Estimated by a model fitted to DFT

* film of Pt (100) on Ir2Si (100): ML-r2SCAN+rVV10 interface separation energy 4.47 J m⁻²